ML estimates for real and hypothetical materials

* orthorhombic Sb$_{4}$Te$_{4}$Os (Immm): ML-DFT (r2SCAN) volume-normalized absorption cross section of a small nanosphere in water (700–1350 nm) 2.22 μm²/μm³
* trigonal Zr$_{6}$SnN (P$\bar{3}$1c): ML-DFT (r2SCAN) volume-normalized absorption cross section of a small nanosphere in water (700–1350 nm) 4.83 μm²/μm³
* monoclinic Y$_{2}$Rh$_{2}$Al (C2/c): ML-DFT (r2SCAN) volume-normalized absorption cross section of a small nanosphere in water (700–1350 nm) 5.43 μm²/μm³
* orthorhombic Sc$_{2}$PtCuGa$_{4}$ (Amm2): ML-DFT (r2SCAN) volume-normalized absorption cross section of a small nanosphere in water (700–1350 nm) 4.28 μm²/μm³